Neural-network predictions for materials that may not exist (not first-principles results).

- RuZn/amorphous Al2O3 interface: ML-r2SCAN (remark: a learned potential made the glass) unrelaxed work of adhesion 0.97 J/m^2
- Y2Co2O7 (space group R-3, rhombohedral): ML-r²SCAN+U electron effective mass 1.75 m₀
- a-In0.66Ga0.22Sn0.12O1.56: ML-r2SCAN (remark: a learned potential made the glass) zero-frequency dielectric constant 15.2
- AlNbO4 (space group P-1), O vacancy: ML-HSE06 (remark: further charges may be stable) (+/0) charge transition level above the VBM 4.15 eV
- MnCdSn2B3O9 (space group R3, rhombohedral), H in an interstitial position (H_i): an ML model of the study of a defect (r²SCAN, against HSE06's band edges, with one trapped carrier's self-interaction removed) (remark: further charges may be stable) energy of formation of the defect with the Fermi energy at the gap centre, in the growth limit that favours it 1.24 eV
- Sn2Si15 (space group P2221, orthorhombic): ML-r²SCAN+rVV10 predicted band gap 0.53 eV
- C12H18O4 (space group Cc, monoclinic), neutral O-site vacancy (V_O), O-rich chemical potentials: ML-HSE06 formation enthalpy 2.69 eV
- YMn15VO27 (space group Cmce), neutral O vacancy, O-rich: ML-r²SCAN+U formation enthalpy 3.19 eV
- NaYS2 (10-14)/AuBr (001) interface: ML-r²SCAN+rVV10 (remark: this method failed a lab check) W_sep 0.27 J/m^2
- Co2W(CN)8 (space group I4/mcm, tetragonal), neutral N-site vacancy (V_N), N-rich chemical potentials: ML-r2SCAN formation enthalpy 3.33 eV
- BaNbSbO6 (space group P-31c), K on Ba's site: ML-DD-RSH-CAM (remark: further charges may be stable) (0/-) charge transition level above the VBM 1.93 eV
- Cu7NiI8O4 (space group Pmc21, orthorhombic), for T = 300 K: ML-r2SCAN isotopically pure lattice thermal conductivity 1.10 W/m-K
- Ti8N7 (space group P-1): ML-HSE06 predicted band gap 0.00 eV
- a-Nb2O5-GeO2-B2O3 (27.6 mol% GeO2 and 12.1 mol% B2O3, balance Nb2O5): ML-r²SCAN+rVV10 (remark: a learned potential made the glass) density 3.87 g cm⁻³
- Sr2BeN2 (space group I4/mmm): ML-r2SCAN bulk modulus K 72 GPa
- YHPo (space group P-6m2): ML-r2SCAN predicted band gap 1.84 eV
- LaRu2 (100)/NaNO3 (10-14): ML-r²SCAN+rVV10 with HSE06 band edges (remark: this method failed a lab check) Schottky barrier Φn 0.77 eV
- Ca(OH)F (space group Pmn21, orthorhombic): ML-r2SCAN electron effective mass 0.54 m₀
- film of DyCl3 (001) on In2Se3 (10-10): ML-r²SCAN+rVV10 with HSE06 band edges (remark: 4f levels left out) valence band offset ΔEv (positive if lower in the substrate) -2.21 eV
- Mn6Pd2Pt15Au (space group I4/mmm, tetragonal): ML-r2SCAN ωp 4.11 eV
- Zr2S3 (10-1) (space group C2/m, monoclinic): ML-RPBE ΔE_ads(OH) at the RPBE level -0.83 eV
- ZnO (10-10)/Eu interface: ML-r2SCAN interfacial energy γ -5.22 J/m^2
- La6Gd2O11 (space group P63mc, hexagonal): ML-r²SCAN+rVV10 average lattice thermal conductivity κL at 300 K without isotope scattering (Boltzmann transport equation, r2SCAN) 3.21 W/m-K
- bilayer MnAs2S4: ML-r²SCAN+rVV10 (remark: this method failed a lab check) work of separation W_sep 0.299 J/m^2
- Sb (0001)/TeO2 (101): ML-r²SCAN+rVV10 with HSE06 band edges (remark: this method failed a lab check) Schottky barrier Φn 1.41 eV
- Gd2Ti2O7 (100) (space group Pnma, orthorhombic): ML-r2SCAN ionization energy 6.55 eV
- amorphous W48Zn30Cu22: ML-r2SCAN (remark: a learned potential made the glass; the modulus is about 15% above a fully relaxed glass's) Young's modulus E 145 GPa
- Sr8Al3 (space group P-1, triclinic): ML-r2SCAN E_form -0.12 eV/atom
- film of MgI2 (0001) on Si (110), fit 3: ML-r²SCAN+rVV10 with HSE06 band edges valence band offset ΔEv (positive if lower in the substrate) -1.58 eV
- film of RuAs2 (101) on cubic PbTiO3 (100): ML-r²SCAN+rVV10 with HSE06 band edges valence band offset ΔEv (positive if lower in the substrate) 1.87 eV
- Sn (100)/1L-WSSe (Se side down) junction: ML-r²SCAN+rVV10 with HSE06 band edges (remark: this method failed a lab check) Schottky barrier Φn 1.04 eV
- Ca5Pt (space group Cm, monoclinic): ML-r2SCAN predicted band gap 0.00 eV